{"compound": "amorphous Zn66In20Sn9Ga5 oxide", "method": "ML-r2SCAN meta-GGA", "remark": "a learned potential made the glass", "low-frequency dielectric constant": 14}
{"compound": "SiO₂–B₂O₃–BaO–K₂O glass (77.6 mol% SiO₂, 7.1 mol% B₂O₃, 13.1 mol% BaO, 2.2 mol% K₂O)", "method": "ML-r2SCAN meta-GGA", "remark": "a learned potential made the glass", "low-frequency dielectric constant": 5.5}
{"compound": "amorphous C39Mo27B34 at 1.958 g/cm³", "method": "ML-r2SCAN meta-GGA", "remark": "a learned potential made the glass", "low-frequency dielectric constant": 15}
{"compound": "amorphous In46Sn31Si23 oxide", "method": "ML-r2SCAN meta-GGA", "remark": "a learned potential made the glass", "low-frequency dielectric constant": 13}